Estimates from a network trained on simulations (not simulated directly):

ML-r2SCAN meta-GGA predicts that Cl$_2$OF$_2$ (No. 12) has a hole mass of 3.04 m_e.
ML-r2SCAN meta-GGA predicts that NdHfAsO$_6$ (No. 149) has a mean lattice thermal conductivity with one isotope of each element at 300 K by the Boltzmann equation in r2SCAN of 6.0 W/(m K).
ML-DFT (PBEsol) gives Sc$_2$InN$_2$ (No. 160) a phonon-limited resistivity at 300 K of 20.1 μΩ cm.
ML-r2SCAN meta-GGA gives amorphous Cu63Ta37 (remark: a learned potential made the glass; the modulus is about 15% above a fully relaxed glass's) a Young's modulus of 119 GPa.
an ML model of the study of a defect (r2SCAN, against HSE06's band edges) gives an Al atom occupying a Zn lattice site (Al$_{Zn}$) in Zn$_3$BeO$_4$ (No. 121) (remark: further charges may be stable) a defect's formation energy in mid-gap, under the growth that favours it of -0.85 eV.
ML-r2SCAN meta-GGA gives Cu$_3$Hf on top of a-SiO$_2$ (remark: a learned potential made the glass) a unrelaxed work of separation of 0.96 J/m².
ML-r2SCAN+rVV10 gives (Al$_2$O$_3$)$_{0.48}$(Bi$_2$O$_3$)$_{0.27}$(Ta$_2$O$_5$)$_{0.25}$ glass (remark: a learned potential made the glass) a formation energy of -2.70 eV/atom.
ML-r2SCAN meta-GGA gives IrPt on top of a-Al$_2$O$_3$, with 4.5 interfacial O atoms per nm² (remark: a learned potential made the glass) a unrelaxed work of separation of 1.66 J/m².
ML-r2SCAN meta-GGA gives Ti$_4$N$_3$ (No. 36) a phonon-limited resistivity at 300 K of 53 μΩ cm.
ML-r2SCAN meta-GGA predicts that Ca$_2$Pt$_5$Au$_2$Sb (No. 127) has a predicted band gap of 0.00 eV.
ML-r2SCAN meta-GGA predicts that RhSn$_2$ on top of InAlP$_2$(001) has an interface energy of 0.87 J/m².
ML-DFT (PBEsol) gives Ti$_2$MnRu$_2$CBrCl (No. 47) an energy of formation of -0.53 eV/atom.
ML-r2SCAN+rVV10 predicts that Rh(111) bonded to ZrC(001) (rock salt type) (remark: this method failed a lab check) has a work of separation of 3.57 J/m².
ML-r2SCAN and r2SCAN+rVV10 gives Hg$_3$Al$_2$Se$_6$ (No. 5) an electronic permittivity of 7.56.
ML-HSE06 hybrid DFT predicts that K2NaSb6Cl21 (P-1) has a predicted band gap of 4.12 eV.
ML-r2SCAN meta-GGA gives amorphous Sr41Al31Si28 oxide (remark: a learned potential made the glass) a predicted gap with tail states of 4.10 eV.